Values estimated by a neural network for known or invented materials

| compound | symmetry | case | method | remark | estimated surface bandgap Eg [eV] |
|---|---|---|---|---|---|
| silver aluminum telluride (AgAl5Te8) | P-42m | (101) surface plane | ML-r2SCAN+rVV10 | - | 1.04 |
| lanthanum silver oxide (La3AgO7) | Cmcm | (110) surface plane | ML-r²SCAN | - | 0.64 |
| AgNb4O9(AsO4) | Cmcm | (331) surface | ML-r²SCAN | - | 1.58 |
| trisodium arsenide (Na3As) | P63/mmc | (10-11) surface plane | ML-r²SCAN | - | 0.63 |
| cadmium hydroxide fluoride (Cd(OH)F) | P63mc | (10-12) surface plane | ML-r2SCAN+rVV10 | - | 2.33 |
| C11H11ClO3 | Pnna | (101) surface plane | ML-r²SCAN | - | 2.96 |
| magnesium cadmium sulfide (MgCd2S3) | Imm2 | (130) surface plane | ML-r2SCAN+rVV10 | - | 2.26 |
| SbAsSe3 | C2/m | (201) surface plane | ML-r2SCAN+rVV10 | - | 0.40 |
| barium praseodymium calcium oxide (BaPr2CaO5) | I4/mcm | (102) surface plane | ML-r²SCAN | 4f levels left out | 3.15 |
| CoNb2O6 | P-1 | (010) surface | ML-r2SCAN+U | - | 2.70 |
| BaLaAgTe2S | Cmcm | (001) surface plane | ML-r2SCAN+rVV10 | - | 1.15 |
| calcium magnesium selenide (Ca5MgSe6) | C2/m | (001) surface plane | ML-r2SCAN+rVV10 | - | 2.53 |
| Zn2SiS2 | R3m | (0001) surface plane | ML-r²SCAN | - | 1.14 |
| barium aluminum antimonide (Ba3AlSb3) | Pbcm | (100) surface plane | ML-r²SCAN | - | 0.69 |
| sodium bismuth oxide (NaBiO2) | R-3m | (0001) surface plane | ML-r²SCAN | - | 1.51 |
| V9O21(TaO4) | I-4 | (120) surface | ML-r²SCAN | - | 0.93 |